Crystal & Space group & Functional & low-frequency dielectric constant \\
\hline
Sr3Cu2O4Cl2 & Amm2 & ML-r²SCAN and HSE06 & 10.2 \\
PbP2S6 & R3 & ML-r²SCAN and r²SCAN+rVV10 & 13.4 \\
Rb3CrSnF8 & R-3, #148 & ML-r²SCAN+U and HSE06 & 10.0 \\
SO & Pmn21, #31 & ML-r²SCAN and r²SCAN+rVV10 & 4.75 \\
K5Te3 & I4/m, #87 & ML-r²SCAN and r²SCAN+rVV10 & 7.9 \\
Ca2TiO4 & Pnma, #62 & ML-r²SCAN+U & 8.5 \\
Rb2GeF6 & P42/mnm, #136 & ML-r²SCAN0 & 5.05 \\
La2Lu6WO15 & Pca21, #29 & ML-DFT (PBEsol) & 20.5 \\
C10H5Cl2NO2 & P-1, #2 & ML-r2SCAN meta-GGA & 4.31 \\
BiZr2NbO8 & P-1 & ML-r²SCAN+rVV10 and HSE06 & 40.2 \\
K5PaS5 & C2/m, #12 & ML-r²SCAN and r²SCAN+rVV10 & 8.3 \\
La3Np2O9 & P-1, #2 & ML-r2SCAN meta-GGA & 21.5 \\
VIn8Si3AgTe18S6 & P2/c, #13 & ML-r²SCAN+rVV10 and PBEsol+U & 16.2 \\
Mg2Sn3O8 & C2/m, #12 & ML-r2SCAN meta-GGA & 8.8 \\
Y2RuO6 & Pbca & ML-r2SCAN meta-GGA & 22.6 \\
SrTa2O3(PO4)2 & R-3m, #166 & ML-r²SCAN and HSE06 & 24.0 \\
La2Mo3O12 & P-421m, #113 & ML-r2SCAN meta-GGA & 8.6 \\
GdLuIn2S6 & P21/m, #11 & ML-r²SCAN and r²SCAN+rVV10 & 17.2 \\
SrNiCr2O8 & R-3, #148 & ML-r²SCAN+U and HSE06 & 10.7 \\
BiMg2InO6 & R3, #146 & ML-r2SCAN meta-GGA & 12.2 \\
LaGd12Y3O24 & Ia-3, #206 & ML-r2SCAN meta-GGA & 14.8 \\
CuMgZnAlSe4 & I-4 & ML-r2SCAN meta-GGA & 8.5 \\
Sr5P4O15 & P-3c1, #165 & ML-r2SCAN meta-GGA & 12.3 \\
LiFeSiO4 & Pna21, #33 & ML-r2SCAN meta-GGA & 6.7 \\
SrLa8Tc9O31 & C2/c, #15 & ML-r²SCANh & 25.3 \\
Hg3O2Cl2 & P21/c, #14 & ML-r2SCAN meta-GGA & 15.8 \\
Cs2GeTe2S & Cmc21, #36 & ML-r²SCAN and r²SCAN+rVV10 & 7.5 \\
BaMg2Nb2O8 & R-3, #148 & ML-r2SCAN meta-GGA & 11.4 \\
ZnIn2SeS3 & R-3m & ML-r²SCAN and PBEsol+U & 13.9 \\
double perovskite Sr2NiWO6 & I4/m, #87 & ML-r²SCAN+U and HSE06 & 18.8 \\
CdZnSeS & Pmn21, #31 & ML-r²SCAN and r²SCAN+rVV10 & 9.2 \\
ordered MgSe0.2S0.8 & I-4m2, #119 & ML-r²SCANh & 6.27 \\